Machine-learning estimates, not calculations

| Compound | Space group | System | Functional | Remark | Result |
|---|---|---|---|---|---|
| anatase TiO2 | - | complex of a B atom occupying a Ti site and In replacing a Ti atom | estimated HSE06 | shallow levels aren't counted | 0/-2 thermodynamic level (from VBM) 1.26 eV |
| SrTiO3 | - | interstitial Ni atom in the +2 charge state, tetragonal | surrogate r2SCAN | - | kinetic barrier to long-range diffusion 1.94 eV |
| MgO | Fm-3m | Ag migration by the interstitial mechanism, rock-salt, charge +2 | estimated r2SCAN | - | migration energy 0.66 eV |
| 2H-molybdenum disulfide | P6₃/mmc, #194 | complex formed by vanadium in an interstitial position and a selenium atom occupying a sulfur lattice site | ML-predicted HSE06 | - | binding energy Eb for (Se_S-vanadiumᵢ)⁺¹ formed from Se_S⁰ + vanadiumᵢ⁺¹ (positive if bound) 0.02 eV |
| beta-Ga2O3 | C2/m | F_O-P_O pair | ML-HSE06 | shallow levels aren't counted | thermodynamic +4/+2 level above the valence band 1.51 eV |
| InGaZnO4 | P2/m | H_i interstitial beside cadmium in place of one gallium atom, an ordered alloy | ML-estimated HSE06 | shallow levels aren't counted | transition level above valence band (+1/0) 0.24 eV |
| SnO2 | P42/mnm | vanadium migration by the interstitial mechanism, rutile, charge +2 | ML-DFT-r2SCAN | - | migration barrier 1.13 eV |
| bixbyite Sc2O3 | - | Ge_Sc-Sn_Sc pair | estimated HSE06 | - | neutral binding energy 1.95 eV |
| C | Fd-3m | F_C-I_C pair | surrogate HSE06 | - | Fermi-level-dependent binding energy at the conduction band's bottom 5.89 eV |
| ceria (CeO2) | - | interstitial Mn atom as a nearest neighbour of Mn on the Ce sublattice | surrogate HSE06 | shallow levels aren't counted | ε(+4/+3) referenced to the valence band edge 1.18 eV |
| monoclinic ZrO2 | - | Sr substituting for Zr next to W in place of one Zr atom | ML-HSE06 | shallow levels aren't counted | transition level above valence band (+2/0) 0.88 eV |
| wurtzite ZnO | - | interstitially diffusing In carrying total charge +3 | ML-estimated r2SCAN | - | migration enthalpy 1.12 eV |
| HfSiO4 | I41/amd | complex of Al at a Si site and an As atom occupying a Hf site | ML-predicted HSE06 | shallow levels aren't counted | +1/0 level, VBM-referenced 0.39 eV |
| wurtzite GaN | - | complex of P substituting for N and the Cu_i defect at nearest-neighbour separation | ML-estimated HSE06 | shallow levels aren't counted | (+2/+1) level measured from the valence band maximum 0.66 eV |
| Hf0.5Zr0.5O2 in hafnia's polar orthorhombic form, with Hf and Zr in alternate (001) planes | - | nearest-neighbor pair of an extra, interstitial N atom and a Be atom occupying a Hf site | ML-HSE06 | - | binding energy (positive if they attract) (between neutral defects) 4.52 eV |
| rhombohedral perovskite lanthanum aluminate | - | pair made of vanadium in an interstitial position and a substitutional gallium impurity at the oxygen site | estimated hybrid DFT (HSE06) | shallow levels aren't counted | transition level below conduction band (+1/0) 1.71 eV |
| polar orthorhombic HfO2 | - | interstitial K atom with the Lu_Hf substitutional defect as its nearest neighbour | estimated HSE06 | shallow levels aren't counted | 0/-2 transition level relative to the CBM (downward) 0.32 eV |
| zinc-blende ZnSe | - | O occupying one Se site with C on the Zn sublattice as its nearest neighbour | surrogate HSE06 | - | energy released by the reaction C_Zn(0) + O_Se(0) → C_Zn–O_Se(0) 0.96 eV |
| 4H-SiC | - | I atom occupying a C site paired with a C vacancy | ML-predicted HSE06 | - | binding energy (positive if they attract) (I_C(+1) + v_C(0) → I_C–v_C(+1)) 3.28 eV |
| fluorite CaF2 | - | Ga_int, q = +3 | surrogate r2SCAN | - | migration barrier 1.92 eV |
| wurtzite BeO | - | Sc_Be–V_Be pair in the -1 charge state | estimated HSE06 | - | hopping barrier for long-range diffusion 2.33 eV |
| α-Al2O3 | - | Se on the O site paired with a O vacancy with charge +2 | surrogate HSE06 | - | rate-limiting migration barrier 3.27 eV |
| ZnTe | F-43m | nearest-neighbor pair of a vacancy on the Zn site and an In_Zn substitution | estimated HSE06 | - | stabilization energy of the pair in In_Zn(+1) + v_Zn(-2) → In_Zn–v_Zn(-1) 0.72 eV |
| bulk 2H-WS2 | - | Mn_W-Fe_i complex | ML-predicted HSE06 | - | pair binding energy at total charge +1 0.81 eV |
| zinc-blende ZnS | F-43m | P on the Zn sublattice directly beside interstitial H | ML-estimated HSE06 | - | energy lowering upon pairing, P_Zn(+1) + H_i(+1) → P_Zn–H_i(+2) 0.19 eV |
| GeO2 | P42/mnm | Ga_i(+1), rutile | surrogate HSE06 | - | migration energy 0.53 eV |
| β-Si3N4 | - | In_Si-Zr_Si complex | ML-estimated HSE06 | - | binding energy (attraction positive) for In_Si(+1) + Zr_Si(0) → In_Si–Zr_Si(+1) 0.16 eV |
| 2H-WSe2 | - | nearest-neighbor pair of an extra, interstitial Ni atom and an extra, interstitial H atom | estimated HSE06 | - | complex binding energy for total charge +2 -0.46 eV |
| α-quartz SiO2 | - | interstitial N in the first coordination shell of one Zr atom in place of a host Si atom | estimated HSE06 | shallow levels aren't counted | ε(+2/+1) referenced to the valence band edge 0.81 eV |
| hexagonal La2O3 | - | C atom at an interstitial site next to a Fe_i interstitial | estimated HSE06 | - | binding energy associated with C_i(-2) + Fe_i(0) → C_i–Fe_i(-2) 0.72 eV |
| BN | F-43m | nickel replacing a boron atom next to a hydrogen atom at an interstitial site | estimated HSE06 | shallow levels aren't counted | transition level below conduction band (+1/0) 5.38 eV |
| Cu2O | Pn-3m | migration of interstitial Ti, cuprite, charge +4 | surrogate r2SCAN | - | diffusion barrier 1.05 eV |